Compound; Symmetry; Method; Plasma frequency ωp [eV]
Ti2MoB2; P4/mbm; ML-r²SCAN; 4.75
Yb2BiS4; I4/mmm; ML-r²SCAN; 1.80
MnCu6Mg5; Pm; ML-r²SCAN; 5.50
W2GaC; P63/mmc; ML-r²SCAN; 5.68
MoAu2Ge3; R-3c; ML-r²SCAN; 4.06
RhCu3Ga3; P63/m; ML-r²SCAN; 5.16
Pt3AlSi5; Imm2; ML-r²SCAN; 4.97
ScHfCoIr; F-43m; ML-r²SCAN; 4.14
Sc2Rh2Ga; Immm; ML-r²SCAN; 4.13
Al3Zn21Ag7B7; Cc; ML-r²SCAN; 3.53
ScAl4Zn6Mo2Au6; P3; ML-r²SCAN; 3.18
Ti5Pt6Al; Cmmm; ML-r²SCAN; 3.75
YNi4Zn; F-43m; ML-r²SCAN; 3.53
VCo2Al; Ama2; ML-r²SCAN; 2.03
Y3Nb2Cr4Ga9Rh12; P4mm; ML-r²SCAN; 2.02
Ca2PdGa2; C2/m; ML-r²SCAN; 3.58